| compound | space group | case | method | remark | result |
|---|---|---|---|---|---|
| BaZrO3 | P4mm | Ba vacancy diffusion, ion charge: 2, path: the easiest | ML-r2SCAN on a learned potential's paths | - | migration energy ΔEm 4.08 eV |
| amorphous La61Ga39 oxide | - | - | ML-DFT (r2SCAN) | a learned potential made the glass | predicted band gap including tail states 3.76 eV |
| single-layer GaSe/ZrSiSe interface | - | - | ML-r2SCAN+rVV10 | - | work of separation without relaxation 0.26 J m-2 |
| Ti3Mg2B4 | Immm | - | ML-DFT (r2SCAN) | - | E_form -0.62 eV/atom |
| La12Co5Bi | Immm | - | ML-DFT (r2SCAN) | - | E_form -0.13 eV/atom |
| Nd3CoGaSe7 | P6_3 | - | ML-DFT (r2SCAN) | - | average electron effective mass 8.0 mₑ |
| (001) AcSF surface | P4/nmm | from the bulk band edges | ML-hybrid DFT (HSE06) | - | ionisation energy 6.83 eV |
| ZrSe2 (0001)/Rb2O (111), lattice match 2 | - | - | ML-r2SCAN+rVV10 | this method failed a lab check | work of separation 0.53 J m-2 |
| KGd(C2O4)2·2H2O | P6222 | - | ML-r2SCAN+rVV10 | - | effective mass of holes 7.3 mₑ |
| SrTaF7 | Pa-3 | - | ML-DFT (r2SCAN) | - | average electron effective mass 20.5 mₑ |
| Cr3Ta2O8 | P2_1/c | - | ML-hybrid DFT (HSE06) | - | electronic dielectric constant 5.33 |
| ordered Hg0.25Cd0.75Se | Pmn2_1 | In incorporated on the Cd sublattice | ML-DD-RSH-CAM | further charges may be stable | donor level (1+/0) above Ev 1.56 eV |
| non-crystalline Zr0.47Ta0.39Ti0.14O2.2 | - | - | ML-r2SCAN with HSE06's shift | a learned potential made the glass; this method failed a lab check | predicted Eg (Tauc) 4.51 eV |
| PtBe2N2 | I4/mmm | - | ML-r2SCANh | - | electronic dielectric constant 10.4 |
| (101) NpPaNbIO10 surface | P-1 | - | ML-DFT (r2SCAN) | - | ionisation energy 6.35 eV |
| Cd2SeTe (001) with a NiB overlayer | - | - | ML-r2SCAN with HSE06 band edges | this method failed a lab check | φBn 0.06 eV |